Machine-learning estimates, not calculations

Formula	Space group	Case	Functional	Remark	Result
4H-SiC	-	nearest-neighbor pair of Sc at a Si site and Au substituting for Si	ML-predicted HSE06	shallow levels aren't counted	transition level for -2/-3 relative to the VBM 2.27 eV
wurtzite GaN	-	Cd on the Ga sublattice directly beside one Zr atom in place of a host Ga atom	ML-predicted HSE06	-	neutral-state association energy 3.29 eV
monoclinic HfO2	P21/c	Se on O's site next to interstitial Be	estimated HSE06	-	binding energy (positive if they attract) (Se_O(+6) + Be_i(+2) → Se_O–Be_i(+8)) -2.04 eV
cubic diamond (C)	-	O on C's site next to interstitial Ni	estimated HSE06	-	binding energy with pair and constituents neutral 2.72 eV
2H-WS2	P63/mmc	B on W's site next to a vacancy of W	ML-HSE06	shallow levels aren't counted	ε(-1/-2) referenced to the valence band edge 0.72 eV
α-Al2O3	-	Be atom occupying an Al site next to Se substituting for O	ML-estimated HSE06	-	binding energy in the neutral charge state 2.17 eV
cubic Y2O3	Ia-3	first-neighbour pair formed by the Ta_Y substitutional defect and interstitial H	ML-estimated HSE06	shallow levels aren't counted	thermodynamic charge transition level (+1/0) from the valence band 4.81 eV
litharge-type SnO	-	F at a site normally held by O adjacent to Sc substituting for Sn	ML-HSE06	-	binding energy of the pair in charge state +2 -0.05 eV
anatase TiO2	-	Ge on Ti's site next to In on Ti's site	ML-predicted HSE06	-	energy released by the reaction Ge_Ti(0) + In_Ti(-1) → Ge_Ti–In_Ti(-1) 0.04 eV
m-ZrO2	-	complex of substitutional Al on the Zr sublattice and Fe substituting for Zr	ML-predicted HSE06	-	binding energy (positive if they attract) (Al_Zr(-1) + Fe_Zr(0) → Al_Zr–Fe_Zr(-1)) 0.33 eV
β-Ga2O3	-	Li_Ga-O_i pair	ML-estimated HSE06	-	energy lowering upon pairing, Li_Ga(-1) + O_i(+1) → Li_Ga–O_i(0) 1.99 eV
Hf0.5Zr0.5O2 in hafnia's polar orthorhombic form, with Hf and Zr in alternate (001) planes	-	B_Hf-Br_O pair	surrogate HSE06	-	equilibrium binding energy at mid-gap 1.92 eV
alpha-quartz SiO2	P3221	Ba substituting for Si paired with Si on the O site	ML-estimated HSE06	-	charge-conserving binding energy for Ba_Si(-2) + Si_O(-2) → Ba_Si–Si_O(-4) -0.72 eV
crystalline InGaZnO4, with Ga and Zn ordered in rows	-	one As atom in place of a host In atom with a vacant O site as its nearest neighbour	ML-HSE06	-	fixed-charge binding energy for As_In(+2) + v_O(+2) → As_In–v_O(+4) -0.79 eV
A-type La2O3	-	nearest-neighbor pair of Cl at an O site and Cl at an O site	ML-estimated HSE06	shallow levels aren't counted	(+2/0) level measured from the valence band maximum 4.84 eV
cuprite (Cu2O)	-	Cl at a site normally held by O paired with Ga on the Cu sublattice at nearest-neighbour distance	ML-estimated HSE06	-	Fermi-level-dependent binding energy at the valence band's top -1.24 eV